crystal	space group	case	method	remark	result
Ti2Pd on InP(001)	-	-	ML-r²SCAN with HSE06 band edges	this method failed a lab check	n-type Schottky barrier 0.29 eV
KMo<sub>2</sub>O<sub>8</sub>Sm(001) slab	I-4	from the bulk band edges	ML-DFT-r2SCAN	4f levels left out	ionization potential (IP) 7.46 eV
amorphous Ga12Se88	-	-	ML-r²SCAN+rVV10	a learned potential made the glass	mass per unit volume 4.34 g/cm^3
B<sub>4</sub>CdO<sub>8</sub>Zn(100) slab	F-43m	-	ML-DFT-r2SCAN	-	ionization potential (IP) 6.71 eV
CSi	P6<sub>3</sub>mc	interstitial H (H<sub>i</sub>)	an ML model of the study of a defect (r²SCAN+rVV10, against HSE06's band edges)	further charges may be stable	defect formation energy at mid-gap under the most favorable growth conditions 3.02 eV
AgIn<sub>6</sub>Sn	Cmmm	-	ML-DFT-r2SCAN	-	formation energy from the elements 0.06 eV per atom
CeO<sub>10</sub>Zr<sub>4</sub>	R-3m	-	ML-DFT-r2SCAN	-	estimated E<sub>g</sub> 2.06 eV
In<sub>6</sub>NaSe<sub>12</sub>Tl<sub>5</sub>(113) slab	P-4m2	-	ML-r²SCAN+rVV10	-	surface energy per unit area 0.46 J/m^2
Ag<sub>2</sub>Se<sub>3</sub>Sn	Imm2	-	ML-r²SCAN+rVV10	-	formation energy from the elements -0.23 eV per atom
ZnAu2SiS4	I-4	(103) surface	ML-DFT-r2SCAN	-	surface energy per unit area 0.26 J/m^2
Cs<sub>2</sub>CuO<sub>2</sub>	Immm	-	ML-DFT-r2SCAN	-	m<sub>h</sub>* 4.2 m0
TiClB	Cmcm	(010) surface	ML-RPBE	-	O adsorption energy (RPBE) 1.66 eV
CoPd on an a-SiO<sub>2</sub> substrate	-	-	ML-DFT-r2SCAN	a learned potential made the glass; this method failed a lab check	eWF 4.58 eV
ZnAs(100)/MgSc<sub>2</sub>S<sub>4</sub>(100) interface	-	-	ML-r²SCAN+rVV10	this method failed a lab check	separation work 0.84 J/m^2
Pd<sub>5</sub>Si<sub>4</sub>Sr<sub>2</sub>	Cmce	-	ML-DFT-r2SCAN	-	compression modulus 108 GPa
ZnWO3	R-3	(0001) surface	ML-r²SCAN+U	-	ionization potential (IP) 4.83 eV